Estimated by a model fitted to DFT

{"compound": "tetragonal ZrO₂", "system": "Biᵢ migration, singly positive", "method": "estimated HSE06", "migration barrier [eV]": 1.28}